non-crystalline S-Se-As-Sb (27 at.% Se, 20 at.% As and 16 at.% Sb, balance S)
functional: an ML model of a learned potential
density ρ: 3.9 g/cm^3

non-crystalline SiMgON (28.9 at.% Si, 9.6 at.% Mg, 49.1 at.% O and 12.3 at.% N)
functional: an ML model of a learned potential
density ρ: 2.6 g/cm^3

non-crystalline TiSiON (26.6 at.% Ti, 10.3 at.% Si, 41.6 at.% O and 21.5 at.% N)
functional: an ML model of a learned potential
density ρ: 4.0 g/cm^3

non-crystalline Ge-Te-As (41 at.% Te and 6 at.% As, balance Ge)
functional: an ML model of a learned potential
density ρ: 5.3 g/cm^3

non-crystalline tantalum titanium silicon oxide (Ta0.74Ti0.14Si0.12O2.37)
functional: an ML model of a learned potential
density ρ: 5.6 g/cm^3

amorphous Si21Se79
functional: an ML model of a learned potential
density ρ: 3.4 g/cm^3

non-crystalline Sb3Te2S5
functional: an ML model of a learned potential
density ρ: 4.5 g/cm^3

non-crystalline S-Ge-Se-As (24 at.% Ge, 19 at.% Se and 7 at.% As, balance S)
functional: an ML model of a learned potential
density ρ: 2.9 g/cm^3

non-crystalline SiAlON (26.5 at.% Si, 9.8 at.% Al, 56.1 at.% O and 7.7 at.% N)
functional: an ML model of a learned potential
density ρ: 2.4 g/cm^3

non-crystalline aluminum strontium silicon oxide (Al0.48Sr0.45Si0.07O1.31)
functional: an ML model of a learned potential
density ρ: 3.6 g/cm^3

non-crystalline scandium gallium titanium oxide (Sc0.56Ga0.4Ti0.04O1.52)
functional: an ML model of a learned potential
density ρ: 4.1 g/cm^3

non-crystalline SiAlTaYON (14.1 at.% Si, 12.9 at.% Al, 6.3 at.% Ta, 5.9 at.% Y, 39 at.% O and 21.9 at.% N)
functional: an ML model of a learned potential
density ρ: 4.3 g/cm^3

non-crystalline SiScTiON (20.3 at.% Si, 13.5 at.% Sc, 3.8 at.% Ti, 50.6 at.% O and 11.9 at.% N)
functional: an ML model of a learned potential
density ρ: 3.0 g/cm^3

amorphous Al44Si28Mg22Sr6 oxide
functional: an ML model of a learned potential
density ρ: 2.8 g/cm^3

non-crystalline Te-Sb-Ge (18 at.% Sb and 13 at.% Ge, balance Te)
functional: an ML model of a learned potential
density ρ: 5.8 g/cm^3

amorphous Ga79La21 oxide
functional: an ML model of a learned potential
density ρ: 4.8 g/cm^3

amorphous Ge36Si12Se52
functional: an ML model of a learned potential
density ρ: 4.2 g/cm^3

non-crystalline Se-Ga-Ge-Sb (24 at.% Ga, 13 at.% Ge and 5 at.% Sb, balance Se)
functional: an ML model of a learned potential
density ρ: 4.6 g/cm^3

non-crystalline lanthanum silicon oxide (La0.54Si0.46O1.73)
functional: an ML model of a learned potential
density ρ: 4.7 g/cm^3

non-crystalline SiTaAlON (20.1 at.% Si, 9.4 at.% Ta, 5.2 at.% Al, 52.9 at.% O and 12.4 at.% N)
functional: an ML model of a learned potential
density ρ: 3.9 g/cm^3

non-crystalline Se-S-Si-Ge (16 at.% S, 12 at.% Si and 4 at.% Ge, balance Se)
functional: an ML model of a learned potential
density ρ: 3.4 g/cm^3

non-crystalline SiAlTaON (27.6 at.% Si, 5.8 at.% Al, 2.9 at.% Ta, 48.4 at.% O and 15.3 at.% N)
functional: an ML model of a learned potential
density ρ: 3.0 g/cm^3

a-MgO-SiO₂-Y₂O₃ (molar ratio 73.3:22:4.7)
functional: an ML model of a learned potential
density ρ: 3.2 g/cm^3

non-crystalline tantalum aluminum silicon oxide (Ta0.54Al0.26Si0.2O2.14)
functional: an ML model of a learned potential
density ρ: 5.1 g/cm^3

non-crystalline As-Se-Ge (45 at.% Se and 4 at.% Ge, balance As)
functional: an ML model of a learned potential
density ρ: 4.3 g/cm^3

non-crystalline Se-Ge-Te (32 at.% Ge and 31 at.% Te, balance Se)
functional: an ML model of a learned potential
density ρ: 4.6 g/cm^3

non-crystalline aluminum lanthanum tantalum silicon oxide (Al0.44La0.32Ta0.14Si0.1O1.69)
functional: an ML model of a learned potential
density ρ: 5.0 g/cm^3

non-crystalline Te-Se (13 at.% Se, balance Te)
functional: an ML model of a learned potential
density ρ: 5.7 g/cm^3

amorphous As25Te45Ga30
functional: an ML model of a learned potential
density ρ: 5.1 g/cm^3

amorphous As39Si9Te20Se32
functional: an ML model of a learned potential
density ρ: 4.3 g/cm^3

non-crystalline SiTaYON (14.7 at.% Si, 12.3 at.% Ta, 6.3 at.% Y, 60.7 at.% O and 6 at.% N)
functional: an ML model of a learned potential
density ρ: 4.9 g/cm^3

non-crystalline magnesium aluminum tantalum oxide (Mg0.61Al0.35Ta0.04O1.235)
functional: an ML model of a learned potential
density ρ: 3.3 g/cm^3